# Values estimated by a neural network (not first-principles results)

a-Si0.46P0.28Al0.26O2.01 was studied in ML-r2SCAN+rVV10 (remark: a learned potential made the glass), where its mass per unit volume equals 2.4 g/cm³. a-Al0.73Ga0.21Hf0.06O1.53 was studied in ML-r2SCAN+rVV10 (remark: a learned potential made the glass), where its mass per unit volume equals 4.1 g/cm³.